Machine-learning estimates, not calculations

A nearest-neighbor Be_Si–N_O pair in α-quartz SiO2 was studied in estimated HSE06 (remark: shallow levels aren't counted), where its (2-/-) level relative to the valence band maximum equals 4.77 eV. A nearest-neighbor Ge_Al–C_i pair in w-AlN was studied in ML-HSE06 (remark: shallow levels aren't counted), where its (0/+) level relative to the valence band maximum equals 2.89 eV. A nearest-neighbor Cd_Zr–Ti_Hf pair in monoclinic ordered Hf0.5Zr0.5O2 (space group Pc) (alloy in an ordered configuration) was studied in ML-predicted HSE06 (remark: shallow levels aren't counted), where its (0/+) level relative to the valence band maximum equals 0.6 eV. I on O's site next to interstitial K in HfO2 (space group Pca21) was studied in surrogate HSE06 (remark: shallow levels aren't counted), where its (2+/4+) level relative to the valence band maximum equals 0.88 eV. A nearest-neighbor C_In–C_i pair in cubic In2O3 was studied in estimated HSE06 (remark: shallow levels aren't counted), where its (+/3+) level relative to the valence band maximum equals 2.16 eV. A nearest-neighbor C_Al–N_i pair in α-Al2O3 (space group R-3c) was studied in ML-estimated HSE06 (remark: shallow levels aren't counted), where its (4-/3-) level relative to the valence band maximum equals 7.05 eV. Within ML-estimated HSE06, a nearest-neighbor La_Ga–Cl_i pair in cubic GaP (remark: shallow levels aren't counted) is found to have a (-/0) level relative to the valence band maximum of 1.13 eV. Within ML-predicted HSE06, a nearest-neighbor Co_i–H_i pair in 4H-SiC (remark: shallow levels aren't counted) is found to have a (+/2+) level relative to the valence band maximum of 1.11 eV. A nearest-neighbor Ca_Ti–N_O pair in anatase (TiO2) was studied in ML-HSE06 (remark: shallow levels aren't counted), where its (3+/5+) level relative to the valence band maximum equals 1.73 eV. A nearest-neighbor Mg_La–Sr_La pair in hexagonal La2O3 was studied in estimated HSE06 (remark: shallow levels aren't counted), where its (2-/0) level relative to the valence band maximum equals 1.01 eV. La on Zn's site next to a vacancy of Ga in InGaZnO4 (space group P2/m) (an ordered alloy) was studied in ML-HSE06 (remark: shallow levels aren't counted), where its (2-/-) level relative to the valence band maximum equals 1.44 eV. Y on Zr's site next to interstitial Cu in monoclinic ZrO2 (space group P21/c) was studied in ML-HSE06 (remark: shallow levels aren't counted), where its (2-/0) level relative to the valence band maximum equals 4.76 eV. A nearest-neighbor Se_Si–Be_i pair in Si-I was studied in estimated HSE06 (remark: shallow levels aren't counted), where its (0/+) level relative to the valence band maximum equals 0.82 eV. Within estimated HSE06, a defect pair of N-site Se and B-site Zn in BN (space group No. 216) (remark: shallow levels aren't counted) is found to have a (0/+) level relative to the valence band maximum of 0.64 eV. Within surrogate HSE06, K on Ga's site next to interstitial Li in beta-Ga2O3 (space group C2/m) (remark: shallow levels aren't counted) is found to have a (+/2+) level relative to the valence band maximum of 0.36 eV. In on Ga's site next to W on Ga's site in wurtzite GaN (space group P63mc) was studied in ML-HSE06 (remark: shallow levels aren't counted), where its (2+/3+) level relative to the valence band maximum equals 1.21 eV. Within ML-estimated HSE06, a nearest-neighbor Ca_Sn–Zn_Sn pair in rutile SnO2 (space group P42/mnm) (remark: shallow levels aren't counted) is found to have a (0/+) level relative to the valence band maximum of 0.35 eV. Within ML-predicted HSE06, a vacancy of Ge next to interstitial Ni in rutile GeO2 (space group P42/mnm) (remark: shallow levels aren't counted) is found to have a (0/+) level relative to the valence band maximum of 0.95 eV. Within ML-HSE06, a nearest-neighbor C_Y–H_i pair in cubic Y2O3 (remark: shallow levels aren't counted) is found to have a (0/2+) level relative to the valence band maximum of 2.88 eV. Within estimated HSE06, Al on Mg's site next to Sn on Mg's site in MgO (space group Fm-3m) (remark: shallow levels aren't counted) is found to have a (-/0) level relative to the valence band maximum of 6.24 eV. Within estimated HSE06, a nearest-neighbor F_C–Si_C pair in cubic diamond (C) (remark: shallow levels aren't counted) is found to have a (0/+) level relative to the valence band maximum of 2.19 eV. Within estimated HSE06, a nearest-neighbor In_Si–W_Si pair in sinoite (Si2N2O) (remark: shallow levels aren't counted) is found to have a (2-/-) level relative to the valence band maximum of 5.88 eV. A nearest-neighbor Ge_B–Ti_B pair in cubic BAs (space group F-43m) was studied in estimated HSE06 (remark: shallow levels aren't counted), where its (0/+) level relative to the valence band maximum equals 1.77 eV. A nearest-neighbor F_Se–Li_i pair in 2H-WSe2 (space group P63/mmc) was studied in ML-estimated HSE06 (remark: shallow levels aren't counted), where its (+/2+) level relative to the valence band maximum equals 0.44 eV. A nearest-neighbor F_S–Si_Mo pair in molybdenite (MoS2) (space group P63/mmc) was studied in ML-predicted HSE06 (remark: shallow levels aren't counted), where its (2-/-) level relative to the valence band maximum equals 1.42 eV. A nearest-neighbor Al_Si–B_Si pair in tetragonal HfSiO4 (space group I41/amd) was studied in ML-predicted HSE06 (remark: shallow levels aren't counted), where its (-/0) level relative to the valence band maximum equals 1.42 eV. Within ML-predicted HSE06, As on O's site next to As on O's site in wurtzite ZnO (space group P63mc) (remark: shallow levels aren't counted) is found to have a (+/2+) level relative to the valence band maximum of 0.86 eV. A nearest-neighbor W_La–O_i pair in rhombohedral LaAlO3 (space group R-3c) was studied in ML-predicted HSE06 (remark: shallow levels aren't counted), where its (-/0) level relative to the valence band maximum equals 3.58 eV.